Machine-learning estimates, not calculations

{"compound": "m-HfO₂", "system": "fluorine–silver defect pair (Fᵢ–Ag_Hf)", "method": "ML-estimated HSE06", "binding energy Eb (Fermi level at the host's own trapped hole's level, positive means attraction) [eV]": 0.48}